Estimates for ideal, clean interfaces

ML-r2SCAN+rVV10 run on I4₁md TaAs(001)/C2/c LiTa₃O₈(110) interface (remark: this method failed a lab check: work of separation) finished: work per unit area to separate the interface into two free surfaces = 0.62 J/m^2